# Properties predicted by machine learning for possibly hypothetical materials (not simulated directly)

Ta2HfN2 (P-3m1, trigonal), neutral vacant nitrogen site, N-rich growth conditions by ML-r²SCAN+rVV10 → E_form 3.21 eV